# A fitted model's guesses for possibly hypothetical materials

TmPtIn (P-62m) | ML-r2SCAN meta-GGA | cohesive energy with spin-orbit coupling: 4.9 eV/atom
BaLaScHfO6 (R3) | ML-r2SCAN, of the electrons alone, at long wavelengths | refractive index: 2.1
MgU3 (Pm-3m, no. 221) | ML-r2SCAN meta-GGA | plasmonic quality −ε1/ε2 at 633 nm: 0.4
Zr2AlRu5Ga2 (P4/mbm, no. 127) | ML-r2SCAN meta-GGA | interband ε2 (1.5 eV): 14